Surrogate-model predictions

ML-estimated r²SCAN+rVV10 gives Y3Ge5(001) [Fdd2]/NiSi2(110) [Fm-3m] a work of separation of 1.65 J/m^2.
ML-estimated r²SCAN+rVV10 predicts that AlSb(110) [F-43m]/CdSnAs2(110) [I-42d] has a work of separation of 1.49 J/m^2.
ML-estimated r²SCAN+rVV10 predicts that BeO(11-20) [P63mc]/BaSe3(100) [P-421m] has a work of separation of 0.31 J/m^2.
ML-estimated r²SCAN+rVV10 gives Si(110) [Fd-3m]/Si2N2O(100) [Cmc21] a work of separation of 3 J/m^2.
ML-estimated r²SCAN+rVV10 gives Pbam Ca2SnO4(010) on P63/mmc BaNiO3(10-10) a work of separation of 1.68 J/m^2.
ML-estimated r²SCAN+rVV10 predicts that ZrTe5(010) [Cmcm]/Co2B(101) [I4/mcm] has a work of separation of 1.11 J/m^2.
ML-estimated r²SCAN+rVV10 gives HgCdO2(11-1) [C2/m]/KBr(110) [Fm-3m] a work of separation of 0.66 J/m^2.
ML-estimated r²SCAN+rVV10 gives Yb(111) [Fm-3m]/Ag3PS4(010) [Pmn21] (remark: this method failed a lab check: work of separation) a work of separation of 2.24 J/m^2.
ML-estimated r²SCAN+rVV10 gives I4/mmm Gd2BiO2(103) on P63/mcm Hf5Si3(10-11) a work of separation of 2.28 J/m^2.
ML-estimated r²SCAN+rVV10 gives HfC(100) [Fm-3m]/AuSn(10-11) [P63/mmc] a work of separation of 1.64 J/m^2.
ML-estimated r²SCAN+rVV10 gives ScAl3C3(0001) [P63/mmc]/ScPO4(100) [I41/amd] a work of separation of 1.78 J/m^2.
ML-estimated r²SCAN+rVV10 gives NiB(111) [Cmcm]/BiOBr(001) [P4/nmm] (remark: this method failed a lab check: work of separation) a work of separation of 0.31 J/m^2.